Neither calculated nor measured, every value below is a machine-learned model's estimate of what the named method would find. Some random noise has been added.

System: Al on Ge's site next to interstitial Ni in diamond-cubic Ge (Fd-3m); functional: ML-hybrid DFT (HSE06); binding energy for neutral pair from neutral constituents (energy cost of separating the pair): 0.9 eV.
The ML-DFT (r2SCAN) functional places the segregation energy per atom (most stable interface position minus a position inside the semiconductor) for an interstitial tungsten atom at the plane of contact between amorphous Hf0.7Al0.3O1.59N0.18 and SiGe(001) (remark: an idealized interface; a learned potential made the glass) at 0.3 eV.
In the ML-DFT (r2SCAN) description of rock salt-structured TiC(001) covered first with a sheet density of 1.2e15 boron atoms per cm² and then with CoAl(110) (remark: not checked against measurements), the relaxed separation energy per unit area is about 3.7 J/m2.
At the ML-hybrid DFT (HSE06) level, the pair binding energy (energy released on pairing) for neutral pair from neutral constituents for the (Bi$_{N}$ + H$_{i}$) complex in boron nitride (F$\bar{4}$3m) is -0.26 eV.
Next is Br on As's site next to interstitial W in cubic BAs, where ML-hybrid DFT (HSE06) puts the pair binding energy (positive = bound) for neutral defects at about 1.07 eV.
